{"compound": "CuAl3O5", "space_group": "P-6m2", "system": "(11-24) surface", "method": "ML-r2SCAN+U+rVV10", "ionization potential (IP) [eV]": 5.07}
{"compound": "CaB3C", "space_group": "P4/mbm", "system": "(110) surface", "method": "ML-PBEsol", "WF [eV]": 3.03}
{"compound": "BaCa2La4O9", "space_group": "P1", "method": "ML-r2SCAN+rVV10", "isotopically pure average lattice thermal conductivity at 300 K (r2SCAN, BTE) [W/m-K]": 1.87}
{"compound": "BaLa2Ti2ZnN6", "space_group": "Cmcm", "method": "ML-r2SCAN", "G-modulus [GPa]": 66}
{"compound": "Mg3HfNi4", "space_group": "P4/mmm", "system": "(111) surface", "method": "ML-r2SCAN", "surface energy per unit area [J m⁻²]": 1.64}
{"compound": "Hf6PdGa", "space_group": "Pm-3", "method": "ML-r2SCAN", "bulk modulus K [GPa]": 124}
{"compound": "NaBa2ReN4", "space_group": "P2_1/m", "method": "ML-r2SCAN", "CBM effective mass [m₀]": 0.82}
{"compound": "C10H8N14O10", "space_group": "P-1", "method": "ML-r2SCAN+rVV10", "G-modulus [GPa]": 8.8}